# Values estimated by a neural network for materials that may not exist (not simulated directly)

Within ML-r2SCAN, Bi2SiSbTe2 (P-4m2) is found to have a reflectivity at the bottom of the spectral dip of 62 %.
LaScIn2 (P4/mmm) was studied in ML-r2SCAN, where its reflectivity at the bottom of the spectral dip equals 55 %.
Within ML-r2SCAN, HfMgZrScIn (R-3m) is found to have a reflectivity at the bottom of the spectral dip of 49 %.
Within ML-r2SCAN, Y2OPt3Ga2 (P3m1) is found to have a reflectivity at the bottom of the spectral dip of 34 %.
Mg3Ni4Al (P4/mmm) was studied in ML-r2SCAN, where its reflectivity at the bottom of the spectral dip equals 40 %.
Within ML-r2SCAN, Sr4Ta4PtRhN6 (P63mc) is found to have a reflectivity at the bottom of the spectral dip of 31 %.
Within ML-r2SCAN, Li2ZrAl6NiPd2 (Cm) is found to have a reflectivity at the bottom of the spectral dip of 49 %.
HfP (Fm-3m) was studied in ML-r2SCAN, where its reflectivity at the bottom of the spectral dip equals 31 %.
Sr2Sn9HgSe12 (P4/mmm) was studied in ML-r2SCAN+rVV10, where its reflectivity at the bottom of the spectral dip equals 47 %.
Zr2ZnGa3Cu2 (C2) was studied in ML-r2SCAN, where its reflectivity at the bottom of the spectral dip equals 47 %.
Within ML-r2SCAN, Y3Pt7Al2 (Cmmm) is found to have a reflectivity at the bottom of the spectral dip of 51 %.
SrSc3Ga2Ni2Pt2 (Pnnm) was studied in ML-r2SCAN, where its reflectivity at the bottom of the spectral dip equals 46 %.
Within ML-r2SCAN+rVV10, Ti4GeTe8 (R3m) is found to have a reflectivity at the bottom of the spectral dip of 35 %.
Ti12ZnNi15Mo6 (P4/mmm) was studied in ML-r2SCAN, where its reflectivity at the bottom of the spectral dip equals 52 %.
Mn2AlGeS4 (Cmmm) was studied in ML-r2SCAN, where its reflectivity at the bottom of the spectral dip equals 34 %.
Ba14Sr4Zn2Pt3 (P-3m1) was studied in ML-r2SCAN, where its reflectivity at the bottom of the spectral dip equals 34 %.
Y2ScSrC (P4/mmm) was studied in ML-r2SCAN, where its reflectivity at the bottom of the spectral dip equals 38 %.
Within ML-r2SCAN, MgPt2Zr (P4/mmm) is found to have a reflectivity at the bottom of the spectral dip of 40 %.
NaCl-type holmium arsenide was studied in ML-r2SCAN+rVV10, where its reflectivity at the bottom of the spectral dip equals 34 %.
Ca2Cu3Sn (P63/mmc) was studied in ML-r2SCAN, where its reflectivity at the bottom of the spectral dip equals 53 %.
YRhSc (P-62m) was studied in ML-r2SCAN, where its reflectivity at the bottom of the spectral dip equals 44 %.
Within ML-r2SCAN, SnB6 (I4/mmm) is found to have a reflectivity at the bottom of the spectral dip of 28 %.
Zr2Sc24Co6NiBi4 (C2) was studied in ML-r2SCAN, where its reflectivity at the bottom of the spectral dip equals 47 %.
Within ML-r2SCAN, SrSn3Ru (I4mm) is found to have a reflectivity at the bottom of the spectral dip of 45 %.
Within ML-r2SCAN, Ti3Zn4In (P4/mmm) is found to have a reflectivity at the bottom of the spectral dip of 43 %.
Within ML-r2SCAN+rVV10, Sr2AuRuSi2 (P-4m2) is found to have a reflectivity at the bottom of the spectral dip of 32 %.
Nb6Si5 (Ccce) was studied in ML-r2SCAN, where its reflectivity at the bottom of the spectral dip equals 46 %.
Within ML-r2SCAN, Co6Ga2B (Fm-3m) is found to have a reflectivity at the bottom of the spectral dip of 46 %.
Ta4BiTe8 (Pbam) was studied in ML-r2SCAN+rVV10, where its reflectivity at the bottom of the spectral dip equals 35 %.
Within ML-r2SCAN, Ti5C4 (R-3m) is found to have a reflectivity at the bottom of the spectral dip of 43 %.
Within ML-r2SCAN, La4Sm5Al2In10Ru2 (Cmcm) is found to have a reflectivity at the bottom of the spectral dip of 49 %.
LaCu2 (P6/mmm) was studied in ML-r2SCAN, where its reflectivity at the bottom of the spectral dip equals 40 %.